Machine-learning estimates for known or invented materials (not first-principles results)

Q: What does ML-r2SCAN give for MgF2(110) [Fm-3m, no. 225] (from the bulk band edges)?
A: The ionization energy is 8.79 eV.